Estimated by a model fitted to DFT

- wurtzite GaN (P63mc), complex of a Hf_Ga substitution and a vacant N site: ML-estimated HSE06 binding energy (positive if they attract) (Hf_Ga(+1) + v_N(-1) → Hf_Ga–v_N(0)) 1.16 eV
- α-Al2O3, single Nb atom replacing Al next to Zr on the Al sublattice: ML-estimated HSE06 binding energy when E_F lies at the valence band's top -0.71 eV
- hexagonal La2O3, 1NN complex of Mn at an interstitial site with Li substituting for La: ML-HSE06 Fermi-level-dependent binding energy at the conduction band's bottom 0.27 eV
- HfO2 (Pca21), complex of F substituting for O and P substituting for O: estimated HSE06 binding energy (positive if they attract) (Fermi level at the conduction band's bottom) 0.4 eV
- monoclinic ZrO2 (P21/c), extra Be atom between lattice sites immediately neighbouring the Ga-on-Zr substitution: ML-estimated HSE06 binding energy (positive if they attract) (between neutral defects) 4.07 eV
- diamond cubic silicon (No. 227), substitutional Pd dopant next to a substitutional vanadium dopant: ML-HSE06 binding energy Eb (neutral pair from neutral constituents, positive = bound) 1.08 eV
- hafnon, HfSiO4, Ge-on-Hf substitution as a nearest neighbour of an extra Ni atom between lattice sites: surrogate HSE06 binding energy when E_F lies at the conduction band's bottom -0.06 eV
- β-Ga2O3, 1NN complex of Mg at a site normally held by Ga with a single Sc atom replacing Ga: estimated HSE06 binding energy of the neutral pair 0.06 eV